Surrogate-model predictions for real and hypothetical materials (not first-principles results).

With ML-r²SCAN+rVV10 with HSE06 band edges, we obtain for the InGaO3 (11-20) [P63/mmc]/RbLuSe2 (11-20) [R-3m] heterojunction a valence offset (film less substrate) of -2.42 eV. With ML-r²SCAN+rVV10 with HSE06 band edges, we obtain for the yttrium oxyfluoride (0001) [R-3m]/indium monoselenide (0001) [P-6m2] heterojunction a valence offset (film less substrate) of -1.73 eV. Calculations on P-3m1 Ag2BaS2(0001) on R-3m Bi2Te3(0001) with ML-r²SCAN+rVV10 with HSE06 band edges yield a valence offset (film less substrate) of 0.19 eV. Calculations on the barium oxide (100) [Fm-3m]/barium titanate (11-20) [R3m] heterojunction with ML-r²SCAN+rVV10 with HSE06 band edges yield a valence offset (film less substrate) of 1.89 eV. Calculations on the indium oxyfluoride (011) [Fddd]/lanthanum oxide (01-11) [P-3m1] heterojunction with ML-r²SCAN+rVV10 with HSE06 band edges yield a valence offset (film less substrate) of -1.09 eV. Calculations on the AlGaAs2 (001) [P-4m2] [zincblende (100)]/indium phosphide (110) [F-43m] heterojunction with ML-r²SCAN+rVV10 with HSE06 band edges yield a valence offset (film less substrate) of 0.24 eV. With ML-r²SCAN+rVV10 with HSE06 band edges, we obtain for the sodium yttrium sulfide (0001) [R-3m]/titanium dioxide (101) [P42/mnm] heterojunction a valence offset (film less substrate) of 2.50 eV. With ML-r²SCAN+rVV10 with HSE06 band edges, we obtain for the Rb2PtC2 (10-10) [P-3m1]/indium monoselenide (0001) [P63/mmc] heterojunction a valence offset (film less substrate) of 1.50 eV.